# Neural-network predictions for known or invented materials

ML-r²SCAN run on TiBaSiO₅ (C2/c), (001) surface, from the bulk band edges finished: electron affinity = 2.94 eV
ML-HSE06 run on Sn₂Ca₅Sb₆ (Pbam), (010) surface, from the bulk band edges finished: electron affinity = 2.77 eV
ML-r2SCAN+U run on WHf2O6 (P42/mnm), (101) surface, from the bulk band edges finished: electron affinity = 3.36 eV
ML-HSE06 run on BeNa₂SiSe₄ (I-4), (110) surface, from the bulk band edges finished: electron affinity = 2.14 eV